Machine-learning estimates (not calculations).

intermetallic AgMg3 (Pnma)
functional: ML-r²SCAN, quasi-harmonic to first order
mean linear thermal expansion at 300 K by r2SCAN: 19.4 10⁻⁶/K

ordered Mg0.25Cd0.25Zn0.5Se (I-42m)
functional: ML-HSEsol
energy of formation: -0.95 eV per atom

glassy As14Ga15S59Sb12
functional: an ML model of a learned potential
density: 3.52 g/cm³

ML GaTe on a Sb(0001) electrode
functional: ML-r²SCAN+rVV10 with HSE06 band edges
remark: this method failed a lab check
electron barrier: 0.53 eV

Pb2CrOsO6 (R3)
functional: ML-r²SCAN+rVV10
remark: without LO-TO splitting
top optical phonon: 730 cm⁻¹

ZrCaGeO5 (P-1), Li_Ca
functional: ML-hybrid DFT (HSE06)
remark: further charges may be stable
transition level above valence band (0/-1): 1.10 eV

intermetallic Y3Zn3Pt2 (Cmcm), (010) face
functional: ML-DFT (r2SCAN)
work function: 3.06 eV

ordered Ra2Na0.5Li0.5NpO6 (Fm-3m)
functional: ML-HSE06, on the structure from r²SCAN+rVV10
electronic permittivity in HSE06: 3.99

titanium nickel fluoride TiNi2F8 (Cm)
functional: ML-DFT (r2SCAN)
mean electron mass: 21.7 electron masses

Rh2ZnMg (Fm-3m), (331) surface
functional: ML-DFT (r2SCAN)
work function: 4.28 eV

AgTa3Hf3P4N16 (P21), v_P, in the growth environment that most promotes this defect
functional: ML-r²SCAN with HSE06 band edges
remark: further charges may be stable
formation energy with Fermi level in mid gap: 5.84 eV

SnZn2Ge4N8 (R3), (01-12) face
functional: ML-DFT (r2SCAN)
ionization potential: 5.49 eV